F₆LaMn (P2₁/m) | ML-r²SCAN+U | highest phonon frequency ω_max: 656 cm⁻¹
Ca3ScGaAg2Te5Se2 (P1) | ML-r²SCAN+rVV10 | highest phonon frequency ω_max: 269 cm⁻¹
BCa₃N₃ (P6₃/m) | ML-DFT (r2SCAN) | highest phonon frequency ω_max: 1076 cm⁻¹
CoLaN₂ (P6₃/mmc) | ML-DFT (r2SCAN) | highest phonon frequency ω_max: 710 cm⁻¹